Predictions of a model fitted to DFT for materials that may not exist (not first-principles results):

[ML-HSE06] CaAuS3 (C2/c, no. 15): predicted direct band gap with SOC = 1.95 eV
[ML-r2SCAN+rVV10] Fm-3m NaCl(100) on I4/mmm BaO2(001): interface dipole barrier = 0.23 eV
[ML-r2SCAN] La4NiAl (C2/c, no. 15): density = 6.06 g/cc
[ML-r2SCAN] La2Al4ZnSi3 (P-43m, no. 215): optical reflectivity R at 650 nm = 62.1 %
[ML-r2SCAN] Mg6AuIn (P4/mmm): perceptual lightness L* = 92.0
[ML-r2SCAN+U+rVV10] ReTcSn4F16 (I-4m2, no. 119): predicted minimum vertical gap between the valence and conduction bands = 1.45 eV
[ML-r2SCAN] MnZnBr4 (P3m1): cohesive energy E_c = 2.79 eV atom⁻¹
[ML-r2SCAN+rVV10 shifted to the HSE06 gap] SrScTe2F (P4/mmm, no. 123): absorption threshold for vertical transitions at α = 1 μm⁻¹ = 1.52 eV
[ML-r2SCAN] Al2PdZn4 (I4/mmm): cohesive energy E_c = 2.61 eV atom⁻¹
[ML-r2SCAN+U] Mn2(PO4)F (C2/c, no. 15): asymptotic Curie temperature = -55 K
[ML-r2SCAN] NiCu3 (Pmmn, no. 59): fraction of incident sunlight absorbed by an opaque specimen = 31.8 %
[ML-r2SCAN] Sr2CaRh4Bi3 (P2/m, no. 10): smallest principal Drude plasma energy ħω_p = 2.27 eV
[ML-r2SCAN] LaCa2Pt7B2 (R-3m): Im ε_inter at ħω = 3 eV = 11.2
[ML-r2SCAN+rVV10] VAu2InS6 (C2/c, no. 15): effective hole mass for density of states calculations = 3.43 m_0
[ML-r2SCAN+U] Ni3BiO8 (P2, no. 3): N(E_F) = 0.104 per eV per atom
[ML-r2SCAN with HSE06 band edges] K4Na6Li2GeSe4O4 (P1, no. 1), substitutional nitrogen on the selenium site (remark: further charges may be stable): E_c − ε(0/1-) = 1.14 eV
[ML-r2SCAN] Ba3Pd2Cu3 (Cmcm): plasmonic figure of merit −ε′/ε″ at 633 nm = 0.08
[ML-r2SCAN+rVV10] Ba4BiSbN (I4mm): density of states at the Fermi level = 0.504 per eV per atom
[ML-r2SCAN] ScCuAuIn (I-4m2, no. 119): real relative permittivity (n² − k²) at 633 nm = -5.7
[ML-r2SCAN] Ac2SeF4 (R-3m, no. 166), T/K = 300: percentage contribution of four-phonon processes to the scattering of heat-carrying phonons = 9.7
[ML-r2SCAN] CaPd4In3 (P4/mmm, no. 123): elastic modulus (E) = 87 GPa
[ML-r2SCAN] Ca2GaSn (Fm-3m, no. 225): Im ε_inter at ħω = 0.75 eV = 19.0
[ML-r2SCAN with HSE06's shift] amorphous Zr66Ta22Si12 oxide (remark: a learned potential made the glass; this method failed a lab check): real part of the refractive index at 633 nm = 2.102
[ML-r2SCAN] Rb2NaSc2(PO4)3 (P2_1/c, no. 14): energy separation between the two highest valence bands = 0.001 eV